These calculated values have been blurred a little, so none is exact

ZnO [P63mc], Al migration by the vacancy mechanism, wurtzite, on Zn's site, paired with a vacancy of Zn, charge -1 by approximate r2SCAN → migration barrier (within the (0 0 1) plane) 2.37 eV
h-BN [#194], B–B complex (BN–BN) by approximate HSE06 → binding energy (positive if they attract) (B_N(-1) + B_N(-1) → B_N–B_N(-2)) 1.02 eV
wurtzite AlN, Y–vacancy complex (YAl–VN) by approximate HSE06 → binding energy (positive if they attract) (Y_Al(0) + v_N(+3) → Y_Al–v_N(+3)) 0.68 eV
ZB GaAs, Cu–Si complex (CuGa–SiAs) by approximate HSE06 (remark: Cu_Ga–Si_As can rearrange into a lower defect) → binding energy (positive if they attract) (Cu_Ga(-2) + Si_As(-1) → Cu_Ga–Si_As(-3)) -1.25 eV
wurtzite GaN [P63mc], Cd on Ga's site next to Mn on Ga's site by approximate HSE06 → binding energy (positive if they attract) (Cd_Ga(-1) + Mn_Ga(-1) → Cd_Ga–Mn_Ga(-2)) -0.56 eV
4H-SiC [#186], F–N complex (F_C–N_i) by approximate HSE06 (remark: F_C–N_i(+2) can rearrange into a lower defect; F_C–N_i can rearrange into a lower defect; N_i can rearrange into a lower defect) → binding energy (positive if they attract) (Fermi level at the valence band's top) 0.65 eV
tetragonal SrTiO3 [I4/mcm], Al on Ti's site next to Mg on Ti's site by approximate HSE06 (remark: sensitive to the host's soft mode; the perfect host can distort, which the reference lacks; the host may rearrange around Mg_Ti(0)) → binding energy (positive if they attract) (Al_Ti(-1) + Mg_Ti(0) → Al_Ti–Mg_Ti(-1)) 0.11 eV
α-quartz SiO2 [#154], B–P complex (BSi–PSi) by approximate HSE06 → binding energy (positive if they attract) (B_Si(-1) + P_Si(+1) → B_Si–P_Si(0)) 1.26 eV
2H-MoS2, P–Ti complex (PS–TiMo) by approximate HSE06 → binding energy (positive if they attract) (Fermi level at mid-gap) -0.71 eV
zinc-blende SiGe, Sn–F complex (Sn_Ge–F_i), alloy in an ordered configuration by approximate HSE06 → transition level above valence band (+1/-1) 0.73 eV
θ-Al2O3, migration of the C_O–Va_O pair, neutral charge state by approximate HSE06 (remark: r2SCAN's barrier changed by +0.39 eV from the smaller supercell to the larger, so it may not be converged in the cell's size) → migration barrier (along [0 1 0]) 3.18 eV
monoclinic HfO2 [P21/c], vacancy of O next to a vacancy of O by approximate HSE06 → transition level above valence band (+1/0) 4.39 eV